According to ML-r²SCAN, Mo3La2Ge (P63/mmc) has an interband ε_2 at 5 eV of 10.1. At the ML-r²SCAN+rVV10 level, NbGaSn4Se2 (P2/m) shows an interband ε_2 at 5 eV of 7.97. According to ML-r²SCAN, La2ScZnAg4RhAu (P-1) has an interband ε_2 at 5 eV of 6.15. According to ML-r²SCAN, Au3Cu3Ag (P63/m) has an interband ε_2 at 5 eV of 4.68. According to ML-r²SCAN+rVV10, GaGeSbTe (R3m) has an interband ε_2 at 5 eV of 11.0. According to ML-r²SCAN, In2IrRhNi2 (P4mm) has an interband ε_2 at 5 eV of 8.04. At the ML-r²SCAN level, IrZrGe2 (P1) shows an interband ε_2 at 5 eV of 12.6. At the ML-r²SCAN level, BiAu2Zn (P4/mmm) shows an interband ε_2 at 5 eV of 4.50. At the ML-r²SCAN+rVV10 level, ThY3As4 (Cmmm) shows an interband ε_2 at 5 eV of 9.8. According to ML-r²SCAN, Ir3NbGa4 (I4/mmm) has an interband ε_2 at 5 eV of 9.5. According to ML-r²SCAN, SrHf5AlCo2Bi (P4/mmm) has an interband ε_2 at 5 eV of 8.8. At the ML-r²SCAN+rVV10 level, Sn2Ti2ZrBaSb4 (R-3m) shows an interband ε_2 at 5 eV of 9.2. At the ML-r²SCAN+rVV10 level, Ac8Cu2Te7S7 (Pmm2) shows an interband ε_2 at 5 eV of 9.3. At the ML-r²SCAN level, Cu4Ni3Re2 (P21/c) shows an interband ε_2 at 5 eV of 7.93. At the ML-r²SCAN+rVV10 level, Sc3Bi2N (C2/m) shows an interband ε_2 at 5 eV of 8.35. At the ML-r²SCAN level, Mn4Pd2Ba2P (I4/mmm) shows an interband ε_2 at 5 eV of 5.94.